Estimated by a model fitted to DFT

zinc telluride (F-43m), migration of the silver interstitial, zinc-blende, +2 charge state | ML-predicted r2SCAN meta-GGA | migration barrier 0.46 eV
aluminum oxide (C2/m), migration of the manganese interstitial, θ-phase, +3 charge state | surrogate r2SCAN meta-GGA | migration barrier 0.94 eV